Estimated by a model fitted to DFT

P212121 As2O5(100) on Fm-3m CoO(100) / ML-estimated r²SCAN+rVV10 / W_sep: 1.35 J/m2
Ni2In3(0001) (P-3m1) on top of Cu2SnTe3(101) (Imm2) / ML-estimated r²SCAN+rVV10 / W_sep: 1.54 J/m2
NdS(100) (Fm-3m) on top of Ba3P2O8(0001) (R-3m) / ML-estimated r²SCAN+rVV10 (remark: this method failed a lab check: work of separation) / W_sep: 0.5 J/m2
NbRu(111) (P4/mmm) on top of BaNiF6(11-20) (R-3m) / ML-estimated r²SCAN+rVV10 (remark: this method failed a lab check: work of separation) / W_sep: 3.58 J/m2
GaN(111)A (F-43m) on top of ZrO2(101) (P42/nmc) / ML-estimated r²SCAN+rVV10 / W_sep: 2.38 J/m2
Li2O(111) (Fm-3m) on top of MgI2(0001) (P-3m1) / ML-estimated r²SCAN+rVV10 / W_sep: 0.2 J/m2
Ag(111) on SiO2(110) (rutile structure) / ML-estimated r²SCAN+rVV10 (remark: this method failed a lab check: a work of adhesion's change between two substrates) / W_sep: 0.74 J/m2
YPt2(111) (Fd-3m) on top of WS2(0001) (P63/mmc) / ML-estimated r²SCAN+rVV10 (remark: this method failed a lab check: work of separation) / W_sep: 1.37 J/m2
Rh(100) (Fm-3m) on top of BaTiO3(100) (Amm2) / ML-estimated r²SCAN+rVV10 (remark: this method failed a lab check: work of separation) / W_sep: 1.89 J/m2
Al3Sc(111) on Si-ended RuSi(111) (caesium chloride structure) / ML-estimated r²SCAN+rVV10 (remark: this method has passed no lab check, and failed one on pairs that react) / W_sep: 2.57 J/m2
YSe(100) (Fm-3m) on top of YGe3(001) (Cmcm) / ML-estimated r²SCAN+rVV10 / W_sep: 1.59 J/m2
Ir3Si(001) (I4/mcm) on top of Ti9Se2(100) (Pbam) / ML-estimated r²SCAN+rVV10 / W_sep: 5.99 J/m2
NdPt2(111) (Fd-3m) on top of NbIr3(100) (Pm-3m) / ML-estimated r²SCAN+rVV10 / W_sep: 4.49 J/m2
V2AlC(0001) (P63/mmc) on top of MoO2(010) (P21/c) / ML-estimated r²SCAN+rVV10 / W_sep: 4.63 J/m2
Hf2Ge(112) (I4/mcm) on top of YSi2(103) (I41/amd) / ML-estimated r²SCAN+rVV10 / W_sep: 2.71 J/m2
TbZn(110) (Pm-3m) on top of Sr3V2O8(0001) (R-3m) / ML-estimated r²SCAN+rVV10 (remark: this method failed a lab check: work of separation) / W_sep: 1.17 J/m2